Machine-learning estimates, not calculations

Crystal  Space group  System  Method  Result
monoclinic HfO2  P21/c  B on Hf's site next to interstitial O  ML-predicted HSE06  binding energy associated with B_Hf(-1) + O_i(-2) → B_Hf–O_i(-3) 0.45 eV
4H-SiC  -  nearest-neighbor pair of a H_i interstitial and substitutional Zn on the Si sublattice  estimated HSE06  fixed-charge binding energy (q = 0) 1.68 eV